Machine-learning estimates, not calculations

crystal & space group & system & functional & remark & result \\
\hline
monoclinic HfO2 & P21/c & tantalum substituting for hafnium beside a niobium atom occupying a hafnium site & ML-HSE06 & shallow levels aren't counted & E(0/-1) − E_VBM 4.75 eV \\
zinc-blende GaP & F-43m & Se in place of one P atom next to the P vacancy & estimated HSE06 & shallow levels aren't counted & transition level above valence band (0/-1) 1.76 eV \\
rhombohedral LaAlO3 & - & 1NN complex of the Ta-on-La substitution with substitutional Y on the La site & estimated HSE06 & - & binding energy (Fermi level at the conduction band's bottom) 0.11 eV \\
In2O3 & Ia-3 & +1 state of Mo_int, bixbyite & ML-r2SCAN & - & diffusion barrier 1.5 eV \\